{"compound": "Ca3InN3", "space_group": "P63/m", "system": "interstitial H, in the growth that favours it most", "method": "ML-r2SCAN with HSE06 band edges", "remark": "further charges may be stable", "formation energy (EF = Eg/2) [eV]": -0.2}
{"compound": "Sr2CaO3", "space_group": "P-3m1", "system": "Y_Ca, under the most favorable growth conditions for the defect", "method": "ML-r2SCAN with HSE06 band edges", "remark": "further charges may be stable", "formation energy (EF = Eg/2) [eV]": -1.8}
{"compound": "BaCu6Se10S3", "space_group": "P1", "system": "V_Cu, under the most favorable growth conditions for the defect", "method": "ML-r2SCAN with HSE06 band edges", "remark": "further charges may be stable", "formation energy (EF = Eg/2) [eV]": 0.2}
{"compound": "Li8TeO6", "space_group": "R-3", "system": "interstitial O, in the growth that favours it most", "method": "ML-r2SCAN with HSE06 band edges", "remark": "further charges may be stable", "formation energy (EF = Eg/2) [eV]": 1.4}
{"compound": "BiInS3", "space_group": "P2_1/m", "system": "Pm_In, under the most favorable growth conditions for the defect", "method": "ML-r2SCAN+rVV10 with HSE06 band edges", "remark": "further charges may be stable", "formation energy (EF = Eg/2) [eV]": 0.5}
{"compound": "SrSn3Se4", "space_group": "Pm", "system": "H_i, under the most favorable growth conditions for the defect", "method": "ML-r2SCAN+rVV10 with HSE06 band edges", "remark": "further charges may be stable", "formation energy (EF = Eg/2) [eV]": 1.5}
{"compound": "Ag2CdGeTeSe3", "space_group": "Cm", "system": "N_Te, under the most favorable growth conditions for the defect", "method": "ML-r2SCAN+rVV10 with HSE06 band edges", "remark": "further charges may be stable", "formation energy (EF = Eg/2) [eV]": 3.0}
{"compound": "GaSe", "space_group": "R3m", "system": "As_Se, under the most favorable growth conditions for the defect", "method": "ML-r2SCAN+rVV10 with HSE06 band edges", "remark": "further charges may be stable", "formation energy (EF = Eg/2) [eV]": 0.4}
{"compound": "CaMoO4", "space_group": "I4_1/a", "system": "Ca_Mo, under the most favorable growth conditions for the defect", "method": "ML-r2SCAN with HSE06 band edges", "remark": "further charges may be stable", "formation energy (EF = Eg/2) [eV]": 4.9}
{"compound": "Ge3P4", "space_group": "P-43m", "system": "P_Ge, under the most favorable growth conditions for the defect", "method": "ML-r2SCAN with HSE06 band edges", "remark": "further charges may be stable", "formation energy (EF = Eg/2) [eV]": 0.5}
{"compound": "ZrCaF6", "space_group": "P2/c", "system": "F vacancy, in the growth that favours it most", "method": "ML-r2SCAN+rVV10 with HSE06 band edges", "remark": "further charges may be stable", "formation energy (EF = Eg/2) [eV]": -1.7}
{"compound": "Y6Hf6InGeS6O18", "space_group": "P-1", "system": "Hf vacancy, in the growth that favours it most", "method": "ML-r2SCAN with HSE06 band edges", "remark": "further charges may be stable", "formation energy (EF = Eg/2) [eV]": 2.1}